{"compound": "Mg₃BeTe₄", "space_group": "I-42m, no. 121", "method": "ML-r2SCAN+rVV10", "remark": "without LO-TO splitting", "maximum zone-center phonon frequency (no LO-TO splitting) [cm⁻¹]": 393}
{"compound": "strontium hexaluminate (SrAl₁₂O₁₉)", "space_group": "P6₃/mmc, no. 194", "method": "ML-r2SCAN+rVV10", "ΔH_f [eV atom⁻¹]": -3.38}
{"compound": "NdLuSc₂O₆", "space_group": "P2₁/m, no. 11", "method": "ML-DFT (r2SCAN)", "high-frequency dielectric constant ε_∞": 4.49}
{"compound": "MgAl₂", "space_group": "I4₁/amd, no. 141", "system": "aluminum diffusion via vacancies, path: the easiest", "method": "ML-r2SCAN on a learned potential's paths", "activation barrier for hopping [eV]": 0.58}
{"compound": "ScTaO₄(110)/InTaO₄(010) stack", "method": "ML-r2SCAN+rVV10", "remark": "this method failed a lab check", "interfacial work of separation [J/m^2]": 1.88}
{"compound": "Ca₃Ga₄O₉", "space_group": "Cmm2, no. 35", "method": "ML-r2SCAN, quasi-harmonic to first order", "r²SCAN orientation-averaged coefficient of linear thermal expansion at 300 K [×10⁻⁶ K⁻¹]": 7.2}
{"compound": "Ce(111) on a B₂O₃(01−11) substrate", "method": "ML-r2SCAN+rVV10 with HSE06 band edges", "barrier height Φ_Bn [eV]": 2.53}
{"compound": "amorphous Ge42Al33Sb25 oxide", "method": "ML-DFT (r2SCAN)", "remark": "a learned potential made the glass", "dielectric constant κ (static)": 9.0}
{"compound": "LiGdIn6B", "space_group": "F-43m", "method": "ML-DFT-PBEsol", "modulus of rigidity [GPa]": 21.1}
{"compound": "amorphous Zr₀.₉₁Si₀.₀₉O₂", "method": "ML-DFT (r2SCAN)", "remark": "a learned potential made the glass", "dielectric constant κ (static)": 21.9}
{"compound": "CaAlSiBO6", "space_group": "C2", "method": "ML-hybrid DFT (HSE06)", "high-frequency dielectric constant ε_∞": 2.80}
{"compound": "stack of two MnBi₂Se₄ monolayers", "method": "ML-r2SCAN+rVV10", "remark": "this method failed a lab check", "work of adhesion [J/m^2]": 0.296}